Surrogate-model predictions

According to surrogate DFT-HSE06, Mo on Cd's site next to interstitial Li in zinc-blende CdTe (F-43m) has an association energy for (Mo_Cd–Li_i)²⁺ formed from Mo_Cd⁺ + Li_i⁺ (energy released on pairing) of -0.27 eV.